| Formula | Space group | System | Theory | Formation energy E_f [eV] |
|---|---|---|---|---|
| AuAsS4 | P-1 | neutral S vacancy, S-rich | ML-r²SCAN+rVV10 | 0.75 |